Estimated by a model fitted to DFT

[surrogate HSE06] Si (Fd-3m), interstitial Ga diffusion, diamond-cubic, charge -1: kinetic barrier to long-range diffusion = 0.97 eV
[ML-predicted r2SCAN] ZnSe, Re interstitial, q = +1, zinc-blende: activation energy for migration = 1.07 eV
[estimated HSE06] Y2O3, Ar atom at an interstitial site in charge state 0, bixbyite: migration energy = 1.28 eV
[ML-predicted r2SCAN] SiC (P63mc), Cd substituting Si and migrating via a Si vacancy in charge state +2, 4H: migration barrier = 4.24 eV
[ML-predicted r2SCAN] ZnTe, Sn_int with charge +2, zinc-blende: activation energy for migration = 0.98 eV
[ML-predicted r2SCAN] TaN, vacancy-assisted Al on N sites (with V_N), WC-type: migration enthalpy = 4.85 eV
[ML-estimated r2SCAN] GaN, mobile interstitial Ti, q = +4, wurtzite: diffusion barrier = 1.82 eV
[ML-predicted r2SCAN] bixbyite Sc2O3, +2 state of interstitial Cu atoms: activation energy for migration = 1.3 eV
[ML-r2SCAN] BAs (F-43m), diffusing Ni interstitials [+2], zinc-blende: migration enthalpy = 1.72 eV
[ML-estimated r2SCAN] SnO2 (P42/mnm), Mn in interstitial configuration, q = 0, rutile: activation energy for migration = 0.31 eV
[surrogate HSE06] ZnS (F-43m), lanthanum hopping via vacancies, zinc-blende, on Zn's site, paired with a vacancy of Zn, charge -1: hopping barrier for long-range diffusion = 1.82 eV
[ML-r2SCAN] InGaZnO4 (P2/m), interstitial rhenium diffusion, ordered crystalline, charge +4: migration enthalpy = 1.35 eV
[ML-estimated r2SCAN] Y3Al5O12 (Ia-3d), As_i [-1], garnet: migration energy = 0.71 eV
[estimated r2SCAN] zinc-blende AlAs, mobile interstitial W, q = 0: migration barrier = 1.53 eV
[ML-predicted r2SCAN] SiO2, interstitial N atom in charge state +1, α-quartz: activation energy for migration = 1.48 eV
[estimated HSE06] Al2O3 (R-3c), O-site P with an adjacent O vacancy, q = 0, corundum: rate-limiting migration barrier = 3.73 eV
[ML-estimated r2SCAN] Ge (Fd-3m), Ga_Ge with a neighbouring V_Ge carrying total charge -1, diamond-cubic: energy barrier for diffusion (excluding formation) = 0.86 eV
[estimated r2SCAN] HfO2 (Pca21), In migration by the interstitial mechanism, polar orthorhombic, charge +1: migration barrier = 1.67 eV
[ML-r2SCAN] bulk 2H-MoS2, F atom at an interstitial site carrying total charge +1: kinetic barrier to long-range diffusion = 1.18 eV
[ML-estimated HSE06] Ga2O3 (C2/m), migration of interstitial Ta, β-phase, charge +1: migration barrier = 1.3 eV
[estimated r2SCAN] La2O3 (P-3m1), Cl migration by the vacancy mechanism, hexagonal, on O's site, paired with a vacancy of O, charge +3: kinetic barrier to long-range diffusion = 1.42 eV
[estimated r2SCAN] InP, Hf atom at an interstitial site, q = +1, zinc-blende: migration barrier = 1.47 eV
[ML-r2SCAN] ZrO2 (P21/c), migration of interstitial Se, monoclinic, charge -2: diffusion barrier = 2.07 eV
[ML-HSE06] rutile TiO2, interstitial Mo with charge +4: migration barrier = 1.58 eV